The following values are all machine-learning estimates of the named functional's results, rather than calculations or measurements. Some random noise has been added.

For a defect pair in SiGe, ordered as zinc blende (the real alloy is random) with a single B interstitial next to Na substituting for Si, the ML-predicted HSE06 pair dissociation energy (energy needed to split the neutral pair into isolated neutral defects) is 4.20 eV.
Turning to one Cr atom in an interstitial position and interstitial Co side by side in Si (Fd-3m), the ML-predicted HSE06 pair dissociation energy (energy needed to split the neutral pair into isolated neutral defects) amounts to 1.6 eV.
The pair dissociation energy (energy needed to split the neutral pair into isolated neutral defects) obtained with ML-predicted HSE06 for a single F interstitial with the Sc-on-Si substitution as its nearest neighbour in SiGe, ordered as zinc blende (the real alloy is random) is 1.5 eV.
The ML-predicted HSE06 prediction for the pair binding strength (energy by which the neutral pair lies below its separate neutral constituents) of the Ag_i defect paired with the Mg_Si substitutional defect at nearest-neighbour distance in Si is 1.9 eV.
The value we adopt for the ML-predicted HSE06 defect-defect binding energy of Sb on the Si sublattice in the first coordination shell of one N atom in place of a host Si atom in SiGe, ordered as zinc blende (the real alloy is random) (remark: all defects neutral) is about 0.5 eV.
Estimated trapping energy (energy released when the neutral cluster binds one more neutral interstitial) for the complex formed when the Na_i defect joins a single Te4V defect in germanium (ML-predicted HSE06): about 0.1 eV.
Turning to the complex formed when one Na atom in an interstitial position joins a monovacancy with two S substituted in its first shell in germanium, the ML-predicted HSE06 incremental binding energy (separate cluster and interstitial minus the combined complex, all neutral) amounts to 2.63 eV.
Applied to substitutional Sc on the Ge site next to Re at a site normally held by Ge in SiGe, ordered as zinc blende (the real alloy is random), ML-predicted HSE06 gives the binding energy (neutral pair relative to its separate neutral parts, positive if bound) as about 0.60 eV.
System: Si (Fd-3m) containing an interstitial W atom attached to a monovacancy with three Mg substituted in its first shell (remark: all defects neutral); functional: ML-predicted HSE06; incremental interstitial binding energy: 2.0 eV.
For reference, the ML-predicted HSE06 pair binding energy for the nearest-neighbour configuration of an extra Mn atom between lattice sites and Ca at a site normally held by Si in SiGe (F-43m) (remark: all defects neutral) is 1.7 eV.
The value we adopt for the ML-predicted HSE06 association energy (energy released on pairing, with all species neutral) of Ru occupying one Si site with the B_i defect as its nearest neighbour in Si is about 2.3 eV.
